Output of a DFT surrogate (not simulated directly):

Crystal; Symmetry; Case; Functional; Filled surface states above valence top [eV]
TaON; P21/c; (100) surface; ML-r2SCAN; 0.200